Machine-learning estimates, not calculations

We ran surrogate r²SCAN+rVV10 on P63mc ZnO(10-10) on Pmn21 Cu2HgSiS4(110) and found that its work of separation is 0.72 J/m².